Machine-learning estimates, not calculations

Compound	Functional	Remark	W_sep [J m-2]
C-terminated Ti3AlC (111) (antiperovskite structure) covered by Pb (001)	ML-estimated r2SCAN+rVV10	this method has passed no lab check, and failed one on pairs that react	1.68
YAlO3 (001) (orthorhombic perovskite structure) covered by Hf (0001)	ML-estimated r2SCAN+rVV10	this method failed a lab check: a work of adhesion's change between two substrates	2.44
AgMg(110) on RuO2(101) (rutile structure)	ML-estimated r2SCAN+rVV10	this method has passed no lab check, and failed one on pairs that react	2.46
Dy (0001) on top of Pd3Sn (111)	ML-estimated r2SCAN+rVV10	-	3.21
TaB (111) on top of GaO2H (100)	ML-estimated r2SCAN+rVV10	this method failed a lab check: work of separation	1.39
K-terminated KMgF3 (001) (cubic perovskite structure) covered by Y (0001)	ML-estimated r2SCAN+rVV10	this method failed a lab check: a work of adhesion's change between two substrates	0.47
Ru (10-11) on top of Ir3Si (101)	ML-estimated r2SCAN+rVV10	-	5.4
Pd3Te2 (010) on top of FeSn (10-10)	ML-estimated r2SCAN+rVV10	-	1.93
Cu (100) on top of Pd3S (001)	ML-estimated r2SCAN+rVV10	-	2.98
YAg (110) on top of SrCaSn (100)	ML-estimated r2SCAN+rVV10	this method failed a lab check: work of separation	1.11
CaF2 (111) on top of NaH (100)	ML-estimated r2SCAN+rVV10	-	0.43
Fm-3m DyH2(110) on Pm-3m TbHg(110)	ML-estimated r2SCAN+rVV10	-	1.77
Nb3Te4 (10-10) on top of NbP (001)	ML-estimated r2SCAN+rVV10	-	2.49
Ca3SnO (110) on top of BeF2 (10-11)	ML-estimated r2SCAN+rVV10	-	1.24
trigonal GeO2 (10-11) on top of CsHgF3 (100)	ML-estimated r2SCAN+rVV10	-	1.44
Co-terminated CoSi (111) (FeSi structure) covered by V (110)	ML-estimated r2SCAN+rVV10	this method has passed no lab check, and failed one on pairs that react	4.68
CoSi2 (111) on top of Nb3S4 (11-20)	ML-estimated r2SCAN+rVV10	-	1.14
Cu(111) on Ta-ended TaB2(0001) (aluminium diboride structure)	ML-estimated r2SCAN+rVV10	this method has passed no lab check, and failed one on pairs that react	4.39
PrMg (110) on top of Nb4O5 (100)	ML-estimated r2SCAN+rVV10	-	2.79
ThGe (100) on top of Ta3B2 (111)	ML-estimated r2SCAN+rVV10	-	3.17
W2B (211) on top of SiC (110) [F-43m]	ML-estimated r2SCAN+rVV10	this method failed a lab check: work of separation	4.04
NbSe3 (001) on top of PtAl (110)	ML-estimated r2SCAN+rVV10	-	1.34
LaBr3 (11-20) on top of PtF4 (010)	ML-estimated r2SCAN+rVV10	-	0.66
Ge2ON2 (110) on top of BaI2 (100)	ML-estimated r2SCAN+rVV10	-	0.74
Ni (110) on top of SrAg5 (11-21)	ML-estimated r2SCAN+rVV10	-	2.53
I4/mmm TiAl3(112) on Pm-3m TiRu(110)	ML-estimated r2SCAN+rVV10	-	4.32
NbTe4 (111) on top of Re (0001)	ML-estimated r2SCAN+rVV10	-	2.34
TaAs2 (20-1) on top of SrGa2Te4 (110)	ML-estimated r2SCAN+rVV10	this method failed a lab check: work of separation	0.78
AuSn4 (010) on top of PrHg (111)	ML-estimated r2SCAN+rVV10	-	2.1
LaPd3 (110) on top of TiTc (100)	ML-estimated r2SCAN+rVV10	-	3.8
TiSb2 (110) on top of Pd (111)	ML-estimated r2SCAN+rVV10	-	3.41
I4mm BaSrTi2O6(110) [perovskite (100)] on Pnma SrHfO3(001)	ML-estimated r2SCAN+rVV10	-	1.65